| Crystal | Space group | Case | Functional | Median phonon mean free path for heat conduction [nm] |
|---|---|---|---|---|
| AlScNiS4 | P21/m | absolute temperature 300 K | ML-r2SCAN+rVV10 | 44 |
| SnBe2GeP2N2 | Pna21 | absolute temperature 300 K | ML-DFT (r2SCAN) | 274 |
| Y2Hf4O11 | C2/c | at 300 K | ML-DFT (r2SCAN) | 33.5 |
| SnLi2O2 | Immm | absolute temperature 300 K | ML-DFT (r2SCAN) | 29.6 |